Estimates for ideal, clean interfaces

Formula, Theory, Remark, W_sep [J/m^2]
Pnma Co₂Si(001) on P2/c MgWO₄(110), ML-estimated r2SCAN+rVV10, this method failed a lab check: work of separation, 1.27
Pb(111) bonded to Zr-terminated orthorhombic perovskite-type SrZrO₃(101), ML-estimated r2SCAN+rVV10, this method failed a lab check: a work of adhesion's change between two substrates, 0.6
P6₂22 NbGe₂(10-10) on P6₃/mmc Hf(0001), ML-estimated r2SCAN+rVV10, -, 3.79
Fm-3m LiH(100) on P4₂/nmc ZrO₂(001), ML-estimated r2SCAN+rVV10, -, 0.69
Fd-3m SrPd₂(110) on P-42₁c Pd₄S(100), ML-estimated r2SCAN+rVV10, -, 2.76
Fm-3m LaH₂(111) on R3m InSe(0001), ML-estimated r2SCAN+rVV10, this method failed a lab check: work of separation, 1.61
I-42d CuAlTe₂(110) on Fm-3m Na₂Se(110), ML-estimated r2SCAN+rVV10, -, 0.5
R-3c LaAlO₃(11-20) on R-3c NdAlO₃(10-14), ML-estimated r2SCAN+rVV10, -, 3.64
Cmce Ga(111) on Fm-3m Cu(111), ML-estimated r2SCAN+rVV10, -, 2.49
Pnma CaZrO₃(010) on Pnma SrSnO₃(001), ML-estimated r2SCAN+rVV10, -, 1.29
I4/mcm Nb5Si3(110) on Fm-3m Pd(100), ML-estimated r2SCAN+rVV10, -, 4.59
Fm-3m Cs₂PbCl₆(110) on P6₃/mmc LiO(11-20), ML-estimated r2SCAN+rVV10, -, 0.63